Estimated by a model fitted to DFT

| Formula | Symmetry | System | Functional | Remark | Result |
|---|---|---|---|---|---|
| rhombohedral LaAlO3 | R-3c | Ag–W complex (Ag(La)–W(Al)) | ML-estimated HSE06 | shallow levels aren't counted | transition level below conduction band (-1/-2) 0.56 eV |
| bixbyite In2O3 | Ia-3 | S on O's site next to interstitial K | ML-estimated HSE06 | shallow levels aren't counted | transition level below conduction band (+3/+1) 1.36 eV |
| gallium arsenide (GaAs) | - | Te–Cu complex (Te(As)–Cu(i)) | surrogate HSE06 | shallow levels aren't counted | transition level below conduction band (+2/0) 0.4 eV |
| 4H-SiC | - | B–Te complex (B(C)–Te(C)) | ML-HSE06 | shallow levels aren't counted | transition level below conduction band (+2/+1) 3.1 eV |